Predictions of a model fitted to DFT (not first-principles results)

When monoclinic PtGa₁₅Sb₈P₈ (space group C2) is calculated with ML-r2SCAN+rVV10, the E-modulus is 87 GPa.
We ran ML-r2SCAN+rVV10 on Ra2Al3GaTe8 (space group I422) and found that its E-modulus is 37 GPa.